# Surrogate-model predictions for possibly hypothetical materials (not first-principles results)

## MgAl2C2 (Pbcm), (111) surface
ML-r2SCAN meta-GGA results
r²SCAN ΔE_ads(S): -1.9 eV

## gold(100)/1L bismuth telluride contact
ML-r2SCAN+rVV10 with HSE06 band edges results
remark: this method failed a lab check
electron Schottky barrier: -0.6 eV

## Mg₄AgIn₃(103) (P4/mmm)
ML-r2SCAN meta-GGA results
surface energy per unit area: 0.6 J/m²

## AlGaSb₂(001)/lutetium diboride interface
ML-r2SCAN with HSE06 band edges results
remark: this method failed a lab check
electron Schottky barrier: 0.4 eV

## amorphous SiO₂/HfO₂ with a mixed-oxide dipole layer (75% Ho, 25% Gd)
ML-r2SCAN meta-GGA results
remark: a learned potential made the glass; this method failed a lab check; the HfO2 is largely crystalline
ΔV_th: -0.37 V

## Rb₂CuNb₃O₉ (P3m1)
ML-r2SCAN meta-GGA results
predicted band gap: 1.0 eV

## Sc₂InRu₂ (P4/mbm)
ML-r2SCAN meta-GGA results
intraband plasma frequency: 3.3 eV

## Rb₂Ga₂O(BO₃)₂(010) (P2₁/c), from the bulk band edges
ML-HSE06 hybrid DFT results
E_vac − E_VBM: 7.4 eV

## Si₀.₆₇Al₀.₁₇Sr₀.₁₆O₀.₇₀₂N₀.₇₀₂ glass
ML-r2SCAN meta-GGA results
remark: a learned potential made the glass
static dielectric constant: 9

## TaTiO4 (I41md)
ML-HSE06 hybrid DFT results
ε_inf: 5.0

## PdGe₅₃ (F4̄3m)
ML-HSE06 hybrid DFT results
predicted band gap: 0.3 eV

## amorphous Cu75Sr25 oxynitride with 9% N
ML-r2SCAN meta-GGA results
remark: a learned potential made the glass
static dielectric constant: 13

## ScPd₃(111) (Pm3̄m) deposited on SrMg₂Bi₂(0001) (P3̄m1)
ML-r2SCAN+rVV10 with HSE06 band edges results
remark: this method failed a lab check
electron Schottky barrier: 0.5 eV

## fcc nickel, dilute-limit Ga incorporation
ML-r2SCAN meta-GGA results
E_sol relative to the pure solute element: -1.0 eV

## CaZn₃Sb₃(0001) (P6₃/m)
ML-r2SCAN+rVV10 results
surface energy per unit area: 0.4 J/m²

## Ta₈NiPd (P4/mmm)
ML-r2SCAN meta-GGA results
formation energy from the elements: -0.1 eV atom⁻¹

## Si₀.₈₇₅Ge₀.₁₂₅/Si₀.₄₀₆₂₅Ge₀.₅₉₃₇₅ heterostructure, coherently strained to (001)-oriented Si₀.₇₅Ge₀.₂₅
ML-HSE06 + SOC results
remark: this method failed a lab check
E_v(Si₀.₈₇₅Ge₀.₁₂₅) - E_v(Si₀.₄₀₆₂₅Ge₀.₅₉₃₇₅): -0.4 eV

## Ag(111) on NaCl(001) (rock salt structure)
ML-r2SCAN+rVV10 results
remark: this method failed a lab check
interfacial cleavage energy: 0.4 J/m²

## AlAs0.9375P0.0625/Al0.8125Ga0.1875As0.3125P0.6875 on ZnTe(001)
ML-HSE06 + SOC results
remark: this method failed a lab check
E_c(Al₀.₈₁₂₅Ga₀.₁₈₇₅As₀.₃₁₂₅P₀.₆₈₇₅) - E_c(AlAs₀.₉₃₇₅P₀.₀₆₂₅): -0.2 eV

## Ho₃Fe₂Cu₃Sb₆As₂(102) (P4/nmm)
ML-r2SCAN+rVV10 results
work function φ: 4.3 eV

## TlNbI₃FCl₂(121) (P1)
ML-r2SCAN+rVV10 results
surface energy per unit area: 0.2 J/m²

## tin(100)–zirconia(210) (polar orthorhombic hafnia type) interface
ML-r2SCAN+rVV10 results
remark: this method failed a lab check
interfacial cleavage energy: 0.7 J/m²

## Y₂VGeTe₆ (C2/m)
ML-r2SCAN+rVV10 results
remark: without LO-TO splitting
highest-frequency Γ mode without LO–TO splitting: 206 cm-1

## Al₀.₁₈₇₅Ga₀.₈₁₂₅As₀.₂₅Sb₀.₇₅/InAs₀.₈₁₂₅Sb₀.₁₈₇₅ heterostructure, coherently strained to (001)-oriented InAs
ML-HSE06 + SOC results
remark: this method failed a lab check
E_v(Al₀.₁₈₇₅Ga₀.₈₁₂₅As₀.₂₅Sb₀.₇₅) - E_v(InAs₀.₈₁₂₅Sb₀.₁₈₇₅): 0.2 eV